Approximate values: calculated results with some random noise added.

For sulfur replacing germanium or silicon at the interface of Si0.5Ge0.5 grown on (001)-oriented germanium (1.55×10¹⁴ per cm²) (remark: the alloy is an ordered stand-in), the approximate HSE06 energy at the Ge site in bulk Si0.5Ge0.5 relative to the main interface site is about -0.04 eV.
The energy at the Ge site in bulk Si0.25Ge0.75 relative to the main interface site for C in place of Ge or Si at the interface of Ge on Si0.25Ge0.75(001) (1.59×10¹⁴ per cm²) (remark: the alloy is an ordered stand-in), according to approximate HSE06, is -0.01 eV.
The table lists the approximate r²SCAN relative energy (Si site in the 3rd Si atomic layer vs. main interface site) for antimony substituted for germanium or silicon at the interface of Si0.5Ge0.5 grown on Si(001) (1.69×10¹⁴ per cm²) (remark: the alloy is an ordered stand-in) as 0.03 eV.
This section concerns antimony substituted for germanium or silicon at the interface of Si0.75Ge0.25 grown on Si(001) (1.69×10¹⁴ per cm²) (remark: the alloy is an ordered stand-in), whose substitutional impurity energy in the first atomic plane of silicon, referenced to the principal interfacial site in approximate r²SCAN is 0.04 eV.
For reference, the approximate HSE06 ΔE (main interface site → interstitial site in bulk Si0.75Ge0.25) for an interstitial copper impurity at the film-substrate interface of Si0.75Ge0.25 on Si(001) (1.69×10¹⁴ per cm²) (remark: the alloy is an ordered stand-in) is about 0.1 eV.
